ML estimates for materials that may not exist

[ML-r2SCAN] SbO2 (antimony tetroxide) (C2/c, #15), at T = 300 K: lattice thermal diffusivity = 4 mm²/s
[ML-r2SCAN+rVV10] Be5Sb2Te4 (Imm2, #44), at T = 300 K: lattice thermal diffusivity = 21 mm²/s
[ML-r2SCAN] ErAgTe2 (P-421m, #113), at T = 300 K: lattice thermal diffusivity = 0.8 mm²/s
[ML-r2SCAN+rVV10] RbAs4O6Br (P6/mmm), at 300 K: lattice thermal diffusivity = 2.2 mm²/s
[ML-r2SCAN] Ti4Sn5As2O11 (C2, #5), at T = 300 K: lattice thermal diffusivity = 1.4 mm²/s
[ML-r2SCAN] NaLi2Al3Ge3O12 (P-1), at 300 K: lattice thermal diffusivity = 1.3 mm²/s
[ML-r2SCAN+U] Na3GaCo2F15 (C2/c), at 300 K: lattice thermal diffusivity = 0.5 mm²/s
[ML-r2SCAN] Na3SrAl4As3O16 (P-1), at 300 K: lattice thermal diffusivity = 0.8 mm²/s
[ML-r2SCAN] LiMgNbO4 (Cmcm, #63), at T = 300 K: lattice thermal diffusivity = 3.1 mm²/s
[ML-r2SCAN+rVV10] Mg4OBr6 (P63mc, #186), at T = 300 K: lattice thermal diffusivity = 0.7 mm²/s
[ML-r2SCAN+rVV10] Ca4GdCo6BiO19 (P-3, #147), at T = 300 K: lattice thermal diffusivity = 1.7 mm²/s
[ML-r2SCAN+rVV10] PoSe3 (C2221, #20), at T = 300 K: lattice thermal diffusivity = 0.7 mm²/s
[ML-r2SCAN+U] LiGdMnO3 (Cmcm, #63), at T = 300 K: lattice thermal diffusivity = 2.5 mm²/s
[ML-r2SCAN+rVV10] Sr2SiTe2Se2 (P63mc, #186), at T = 300 K: lattice thermal diffusivity = 0.5 mm²/s
[ML-r2SCAN] Ca2Ti4O9F2 (C2/m), at 300 K: lattice thermal diffusivity = 1.1 mm²/s
[ML-r2SCAN+rVV10] InSi2As3 (C2/m, #12), at T = 300 K: lattice thermal diffusivity = 8 mm²/s